Estimates for ideal, clean interfaces

With ML-predicted r²SCAN+rVV10, we obtain for PdTe(10-10) [P63/mmc]/PtCoO2(11-20) [R-3m] an interfacial work of separation of 1.24 J/m2.
With ML-predicted r²SCAN+rVV10, we obtain for Pnma BaCl2(001) on R-3 ZnPtF6(01-12) an interfacial work of separation of 0.41 J/m2.
Calculations on Pm-3m TaIr3(100) on P6/mmm ScB2(11-20) with ML-predicted r²SCAN+rVV10 yield an interfacial work of separation of 5.14 J/m2.
Calculations on the Ti-ended Ti3AlC2(0001) (312 MAX type)–Ce(111) interface with ML-predicted r²SCAN+rVV10 (remark: this method has passed no lab check, and failed one on pairs that react) yield an interfacial work of separation of 2.9 J/m2.
Calculations on PdCoO2(0001) [R-3m]/GaO2H(100) [Pnma] with ML-predicted r²SCAN+rVV10 (remark: this method failed a lab check: work of separation) yield an interfacial work of separation of 1.47 J/m2.
Calculations on SrTiO3(100) [Pm-3m]/SrNiF6(11-20) [R-3m] with ML-predicted r²SCAN+rVV10 yield an interfacial work of separation of 1.29 J/m2.
Calculations on P42/mnm GeO2(101) on Fm-3m K2O(111) with ML-predicted r²SCAN+rVV10 yield an interfacial work of separation of 0.63 J/m2.
Calculations on Ag2F(01-11) [P-3m1]/BaSnO3(110) [Pm-3m] with ML-predicted r²SCAN+rVV10 (remark: this method failed a lab check: work of separation) yield an interfacial work of separation of 1.32 J/m2.
Calculations on MoC(11-20) [P-6m2]/AlP(111)A [F-43m] with ML-predicted r²SCAN+rVV10 (remark: this method failed a lab check: work of separation) yield an interfacial work of separation of 2.22 J/m2.
Calculations on PbSe(110) [Fm-3m]/NaScO2(10-14) [R-3m] with ML-predicted r²SCAN+rVV10 yield an interfacial work of separation of 0.46 J/m2.
Calculations on Fd-3m LuRh2(111) on Fm-3m KF(100) with ML-predicted r²SCAN+rVV10 (remark: this method failed a lab check: work of separation) yield an interfacial work of separation of 0.97 J/m2.
Calculations on InPS4(100) [I-4]/BaSb2O6(11-20) [P-31m] with ML-predicted r²SCAN+rVV10 yield an interfacial work of separation of 0.71 J/m2.
With ML-predicted r²SCAN+rVV10, we obtain for Ni(111) on ZrC(001) (rock salt structure) (remark: this method has passed no lab check, and failed one on pairs that react) an interfacial work of separation of 3.15 J/m2.
With ML-predicted r²SCAN+rVV10, we obtain for Ta2B(001) [I4/mcm]/AcOCl(001) [P4/nmm] (remark: this method failed a lab check: work of separation) an interfacial work of separation of 0.86 J/m2.
With ML-predicted r²SCAN+rVV10, we obtain for TiS2(0001) [P-3m1]/K2Te(110) [Fm-3m] an interfacial work of separation of 0.36 J/m2.
With ML-predicted r²SCAN+rVV10, we obtain for the Ti-ended TiB2(0001) (aluminium diboride type)–Nb(110) interface (remark: this method has passed no lab check, and failed one on pairs that react) an interfacial work of separation of 4.91 J/m2.
Calculations on CoPt(001) [P4/mmm]/Bi2Ir2O7(100) [Fd-3m] with ML-predicted r²SCAN+rVV10 yield an interfacial work of separation of 2.18 J/m2.
Calculations on NiAl(110) [Pm-3m]/Mg(10-11) [P63/mmc] with ML-predicted r²SCAN+rVV10 yield an interfacial work of separation of 1.99 J/m2.
Calculations on BN(0001) [P63/mmc]/RbLaSe2(0001) [R-3m] with ML-predicted r²SCAN+rVV10 yield an interfacial work of separation of 0.22 J/m2.
With ML-predicted r²SCAN+rVV10, we obtain for CuI(110) [F-43m]/Ba4Ta2O9(10-10) [P63/m] an interfacial work of separation of 0.28 J/m2.
Calculations on CdS(11-20) [P63mc]/ZrGeO4(001) [I41/a] with ML-predicted r²SCAN+rVV10 yield an interfacial work of separation of 0.67 J/m2.
Calculations on P63/mmc Ti2AlC(0001) on P4/nmm LaSF(101) with ML-predicted r²SCAN+rVV10 (remark: this method failed a lab check: work of separation) yield an interfacial work of separation of 2.17 J/m2.
With ML-predicted r²SCAN+rVV10, we obtain for the LiGaO2(010) (β-NaFeO2 type)–RuAl(110) interface (remark: this method failed a lab check: a work of adhesion's change between two substrates) an interfacial work of separation of 1.93 J/m2.
With ML-predicted r²SCAN+rVV10, we obtain for SrSn(010) [Cmcm]/CdTe(110) [F-43m] (remark: this method failed a lab check: work of separation) an interfacial work of separation of 0.67 J/m2.
Calculations on Al(111) on Nb2O5(110) (B-type pentoxide structure) with ML-predicted r²SCAN+rVV10 (remark: this method failed a lab check: a work of adhesion's change between two substrates) yield an interfacial work of separation of 1.26 J/m2.
With ML-predicted r²SCAN+rVV10, we obtain for Pt3Sn(111) on Al-ended AlB2(0001) (aluminium diboride structure) (remark: this method has passed no lab check, and failed one on pairs that react) an interfacial work of separation of 3.89 J/m2.
Calculations on Pmmn Ag3Sn(100) on Fm-3m TiN(100) with ML-predicted r²SCAN+rVV10 yield an interfacial work of separation of 1.17 J/m2.
Calculations on Zr2InN(10-10) [P63/mmc]/GaSe(0001) [P-6m2] with ML-predicted r²SCAN+rVV10 (remark: this method failed a lab check: work of separation) yield an interfacial work of separation of 0.62 J/m2.
With ML-predicted r²SCAN+rVV10, we obtain for TmIn3(100) [Pm-3m]/MgAg(110) [Pm-3m] an interfacial work of separation of 1.74 J/m2.
With ML-predicted r²SCAN+rVV10, we obtain for PtGe2(010) [Pnnm]/LaZn(110) [Pm-3m] an interfacial work of separation of 2.41 J/m2.
Calculations on P63/mmc MnSb(10-10) on Pm-3m AuZn(100) with ML-predicted r²SCAN+rVV10 yield an interfacial work of separation of 1.65 J/m2.
With ML-predicted r²SCAN+rVV10, we obtain for CaMg2Bi2(0001) [P-3m1]/AgLaOS(102) [P4/nmm] an interfacial work of separation of 1.05 J/m2.